Machine-learning estimates, not calculations

| crystal | symmetry | system | theory | remark | result |
|---|---|---|---|---|---|
| Si | - | N at an interstitial site next to Na at an interstitial site | ML-estimated hybrid DFT (HSE06) | shallow levels aren't counted | (+1/0) charge transition level above the VBM 0.26 eV |
| 4H-SiC | P6₃mc | substitutional Sc impurity at the Si site next to N at an interstitial site | surrogate hybrid DFT (HSE06) | shallow levels aren't counted | (+2/+1) charge transition level above the VBM 0.12 eV |
| HfO2 | Pca21 | Sn on Hf's site next to a vacancy of Hf | surrogate hybrid DFT (HSE06) | shallow levels aren't counted | acceptor ionization energy (0/−1) 1.63 eV |
| beta-Ga₂O₃ | - | substitutional K impurity at the Ga site next to a substitutional Ti impurity at the Ga site | surrogate hybrid DFT (HSE06) | shallow levels aren't counted | (+2/+1) charge transition level above the VBM 0.33 eV |
| α-quartz SiO2 | P3221 | S on O's site next to Sr on Si's site | surrogate hybrid DFT (HSE06) | shallow levels aren't counted | acceptor ionization energy (0/−1) 3.73 eV |
| α-Al₂O₃ | - | substitutional Sc impurity at the Al site next to Na at an interstitial site | ML-hybrid DFT (HSE06) | shallow levels aren't counted | (+1/−1) charge transition level above the VBM 7.02 eV |
| GaN | - | substitutional Li impurity at the Ga site next to a Ga-site vacancy | estimated hybrid DFT (HSE06) | shallow levels aren't counted | acceptor ionization energy (0/−1) 1.27 eV |